Values estimated by a neural network:

ML-r2SCAN run on fluorine in tantalum at 700 K finished: free energy of segregation to grain boundaries = -1.4 eV
ML-r2SCAN run on O solute in hcp Co at 700 K finished: free energy of segregation to grain boundaries = -0.9 eV
ML-r2SCAN run on V in Mo at 600 K finished: free energy of segregation to grain boundaries = 0.0 eV
ML-r2SCAN run on Zn in Al at 400 K finished: free energy of segregation to grain boundaries = -0.2 eV
ML-r2SCAN run on germanium in copper at 800 K finished: free energy of segregation to grain boundaries = -0.4 eV
ML-r2SCAN run on barium in molybdenum at 750 K finished: free energy of segregation to grain boundaries = -2.5 eV
ML-r2SCAN run on titanium in copper at 700 K finished: free energy of segregation to grain boundaries = -0.4 eV
ML-r2SCAN run on phosphorus in copper at 750 K finished: free energy of segregation to grain boundaries = -0.8 eV